| Crystal | Theory | Remark | Density [g/cm3] |
|---|---|---|---|
| amorphous Si61Ge30Sr9 oxide | ML-r2SCAN+rVV10 | a learned potential made the glass | 2.9 |